Estimates, from a fitted model

The ML-estimated highest optical mode frequency of P1 S4 Tm1 at room temperature is 570 cm⁻¹.